# Output of a DFT surrogate

When Ag4NiO8Pb2Zn in #140 is calculated with ML-DD-r²SCANH with spin-orbit coupling, the predicted band gap is 0.67 eV. We ran ML-r²SCAN with HSE06 band edges on a Cu(i) center in CsCuIn2O4 in #62 (remark: further charges may be stable) and found that its transition level above valence band (0/-1) is 2.14 eV. We ran ML-DFT (r2SCAN) on the La3O2SbSn2 (010) surface in #63 and found that its work function is 4.26 eV. When MgIrAgZn in F-43m is calculated with ML-DFT (r2SCAN), the plasma frequency is 6.52 eV. We ran ML-r²SCAN+rVV10 with HSE06 band edges on 1L-GaTe/HfTe2 (remark: this method failed a lab check) and found that its electron barrier is 1.28 eV. We ran ML-DFT (r2SCAN) on an isolated Bi solute atom in Pt in #223 and found that its heat of solution from its element is 0.45 eV. When Cr9GaGeSi in #25 is calculated with ML-DFT (r2SCAN), the predicted band gap is 0.00 eV. When Ni3Hf on amorphous ZrO2 is calculated with ML-DFT (r2SCAN) (remark: a learned potential made the glass), the unrelaxed work of separation is 2.85 J/m².